Within ML-DFT-r2SCAN, SrScCuS3 [Pnma] is found to have an electron effective mass along c of 2.01 m_e.